# Approximate values from a learned model for real and hypothetical materials (not first-principles results)

a-SiO2/a-HfO2 heterostructure with a ternary oxide interlayer of 50 cation% Dy and 50 cation% Tc | ML-DFT (r2SCAN) (remark: a learned potential made the glass; this method failed a lab check; the HfO2 is largely crystalline) | threshold shift: -0.288 V
Al0.125Ga0.875As0.5625P0.4375–Si0.78125Ge0.21875 heterointerface, pseudomorphic on Si0.75Ge0.25(001) | ML-HSE06 + spin-orbit coupling (remark: this method failed a lab check) | electron barrier from the first layer into the second: -0.44 eV